Machine-learning estimates, not calculations

We ran surrogate HSE06 on Re at a site normally held by Al immediately neighbouring B occupying one Al site in α-Al2O3 (remark: shallow levels aren't counted) and found that its position of the +3/+2 level above the VBM is 1.33 eV.
We ran surrogate HSE06 on the Mo_Hf-Co_i pair in monoclinic HfO2 (remark: shallow levels aren't counted) and found that its ε(+3/+2) referenced to the valence band edge is 2.51 eV.
We ran ML-estimated HSE06 on Ag on Si's site next to interstitial Mn in diamond cubic Si (remark: shallow levels aren't counted) and found that its ε(0/-1) above the valence band maximum is 0.97 eV.
We ran ML-HSE06 on Hf on Zr's site next to interstitial N in monoclinic ZrO2 (remark: shallow levels aren't counted) and found that its transition level above valence band (-1/-2) is 3.56 eV.